Output of a DFT surrogate for real and hypothetical materials (not first-principles results):

ML-r2SCAN with HSE06 band edges gives H at an interstitial site in Bi3Se4O16F [#2] (remark: further charges may be stable) a (+1/0) charge transition level above the VBM of 2.9 eV.
ML-r2SCAN+rVV10 predicts that the SrF2 (111) (fluorite type)–CoAl (110) interface (remark: this method failed a lab check) has a work of interfacial separation per unit area of 0.4 J/m2.
ML-r2SCAN+rVV10 with HSE06 band edges predicts that the YF3 (111) (β-YF3 type)–Pt (111) interface has an electron injection barrier of 5.3 eV.
ML-DFT (r2SCAN) gives B7Pb6CN6 [#156] a formation enthalpy of -0.7 eV/atom.
ML-HSE06 + SOC predicts that the junction between Al0.125Ga0.875As and In0.0625Al0.9375As (substrate: Si0.75Ge0.25(001)) (remark: this method failed a lab check) has a band offset VBM(Al0.125Ga0.875As) − VBM(In0.0625Al0.9375As) of 0.4 eV.
ML-DFT (r2SCAN) gives a V6Co7GaTe7Se7(11-20) slab [#146] a surface energy of 0.8 J/m2.
ML-r2SCAN+rVV10 predicts that the (102) surface of Ca4Ga2SnAu2Se9 [P-1] has a surface energy of 0.5 J/m2.
ML-r2SCAN+rVV10 predicts that the fluorite-type NiSi2 (110)/D022 NbGa3 (001) interface (remark: this method failed a lab check) has an interface separation energy of 2.5 J/m2.
ML-hybrid DFT (HSE06) gives MgGe(AsO4)2 [#12] an estimated band-gap energy of 4.3 eV.
ML-DFT (PBEsol) predicts that Ti8C7N [#225] has a shear modulus μ of 206 GPa.
ML-r2SCAN+rVV10 with HSE06 band edges predicts that Fm-3m Pt(111) on I-42m Cu2ZnGeS4(001) (remark: this method failed a lab check) has an electron injection barrier of 0.8 eV.
ML-DFT (r2SCAN) gives In3ZrS6 [P21/m] a bulk modulus K of 56 GPa.
ML-DFT (r2SCAN) gives a crystalline ReRu gate electrode on amorphous Al2O3, interfacial oxygen 7 nm⁻² (remark: a learned potential made the glass) an unrelaxed work of adhesion of 1.3 J/m2.
ML-HSE06 + SOC gives Al0.125Ga0.875Sb/In0.25Al0.75Sb on InP(001) (remark: this method failed a lab check) a band offset VBM(Al0.125Ga0.875Sb) − VBM(In0.25Al0.75Sb) of 0.2 eV.
ML-r2SCAN+rVV10 with HSE06 band edges gives ML ZrSe2 contacted by ZrN (100) (remark: this method failed a lab check) an electron injection barrier of 0.2 eV.
ML-DFT (r2SCAN) predicts that amorphous Hf0.69Lu0.18Si0.13O1.91 (remark: a learned potential made the glass) has a zero-frequency dielectric constant of 16.